| formula | space group | functional | ⟨ωph⟩ [1/cm] |
|---|---|---|---|
| Ca₃LaScO₆ | P3̄m1, No. 164 | ML-r²SCAN | 286 |
| Li₂MnSnO₄ | P1, No. 1 | ML-r2SCAN+U | 358 |
| RaCaMo₂O₈ | I4̄m2, No. 119 | ML-r²SCAN | 345 |
| NiCaV₄O₁₂ | C2/c, No. 15 | ML-r2SCAN+U | 404 |
| Cu₂BeSiS₄ | I4̄2m, No. 121 | ML-r²SCAN | 282 |
| DyTeI | Pmmn | ML-r2SCAN+rVV10 | 92 |
| LaIn₂ | Cmmm, No. 65 | ML-r²SCAN | 89 |
| Sn2ThS6 | P42/nmc | ML-r2SCAN+rVV10 | 195 |